Predictions of a model fitted to DFT for real and hypothetical materials (not calculations).

[ML-HSE06] Li2Sn2GePtI12 (P-1): electronic contribution to the dielectric constant = 6.16